A machine-learned model estimated all of the following values to approximate the stated functional; they are not calculations or measurements. Some random noise has been added.

ML-predicted HSE06 | the Sn–B complex (Sn_{Ge}–B_{Ge}) in zinc-blende SiGe (alloy with ordered site occupancy) | pair binding energy (neutral defects, positive means attraction) | about 0.3 eV
In the case of the complex formed by a substitutional Mn impurity and a single vacancy (MnGe–VGe) in α-Ge, the binding energy (positive if they attract) (between neutral defects) from ML-predicted HSE06 is 1.5 eV.
Next is the Fe–As complex ($\mathrm{Fe_{Si}}$–$\mathrm{As_{Si}}$) in Si-I, where ML-predicted HSE06 puts the binding energy E$_{b}$ (> 0 is attractive) for neutral defects at 1.59 eV.
Question: For an interstitial tungsten atom complexed with an interstitial vanadium atom in α-Ge, what is the E_bind (neutral defects, positive = bound) in ML-predicted HSE06? Answer: about 1.7 eV.
